Properties predicted by machine learning (not first-principles results):

Within ML-r2SCAN+D4, SiSnTe5As2Se [P1] is found to have a shear modulus of 10 GPa.

Within ML-r²SCAN, AgAl2CuS4 [Pc] is found to have a shear modulus of 28 GPa.

Within ML-r²SCAN, KNa2SbS4 [P-421c] is found to have a shear modulus of 9 GPa.

Sc9Os6Te2 [P4mm] was studied in ML-r²SCAN, where its shear modulus equals 53 GPa.

CuF6FrGa [Imma] was studied in ML-r²SCAN, where its shear modulus equals 27 GPa.

Within ML-r2SCAN+rVV10, NiTe4Ti [R-3] is found to have a shear modulus of 21 GPa.

O6Sc2SrTa [P21/c] was studied in ML-r2SCAN+U, where its shear modulus equals 77 GPa.

IrN4NiRh2Sr4 [Pmmm] was studied in ML-r²SCAN, where its shear modulus equals 51 GPa.

Ca3Ga6La14Ru [Pmm2] was studied in ML-r²SCAN, where its shear modulus equals 18 GPa.

Ga3IrY3 [Cmcm] was studied in ML-GGA-PBEsol, where its shear modulus equals 43 GPa.

Cs3ScV2O8 [P-3m1] was studied in ML-r²SCAN, where its shear modulus equals 28 GPa.

InNi4Sb [P-6m2] was studied in ML-r²SCAN, where its shear modulus equals 54 GPa.